Crystal & Space group & Case & Method & Remark & Transition level above valence band (+1/0) [eV] \\
\hline
BaP$_{10}$ & Cmc2$_1$, #36 & C substitutional on P & ML-r2SCAN with HSE06 band edges & further charges may be stable & 0.21 \\
Er$_2$MgSe$_4$ spinel & - & Se interstitial & ML-r2SCAN+rVV10 with HSE06 band edges & further charges may be stable; 4f levels left out & 0.35 \\
ordered Mg$_{0.75}$Zn$_{0.25}$O & Pmmm, #47 & Ag substitutional on Zn & ML-DFT-HSE06 & further charges may be stable & 0.84 \\
BiScS$_3$ & R3m, #160 & S-on-Bi antisite & ML-r2SCAN+rVV10 with HSE06 band edges & further charges may be stable & 0.56 \\